Neural-network predictions for materials that may not exist (not calculations)

[ML-r2SCAN meta-GGA] ScAl31O48 (No. 146): compression modulus = 251 GPa
[ML-r2SCAN meta-GGA] Th4VRu (C2/m): compression modulus = 65 GPa
[ML-r2SCAN+rVV10] PaNa3Se4 (No. 33): compression modulus = 32.3 GPa
[ML-r2SCAN meta-GGA] VTa2Li3O6 (No. 63): compression modulus = 166 GPa
[ML-r2SCAN meta-GGA] Au4Ga3Zn21Zr7Mg (No. 148): compression modulus = 114 GPa
[ML-r2SCAN meta-GGA] NiAl5Ti6 (No. 71): compression modulus = 121 GPa
[ML-r2SCAN meta-GGA] ZnSr4Na2Si4TeO13 (No. 121): compression modulus = 80 GPa
[ML-r2SCAN meta-GGA] ordered Ti2In0.5Ga0.5N (No. 187): compression modulus = 161 GPa
[ML-r2SCAN meta-GGA] Cs2KSbF6 (Fm-3m): compression modulus = 34.3 GPa
[ML-r2SCAN meta-GGA] Ti6VRh5 (Immm): compression modulus = 193 GPa
[ML-r2SCAN meta-GGA] AuSc2Si2 (No. 12): compression modulus = 116 GPa
[ML-r2SCAN+rVV10] Ba5Sb2O2 (No. 3): compression modulus = 35.2 GPa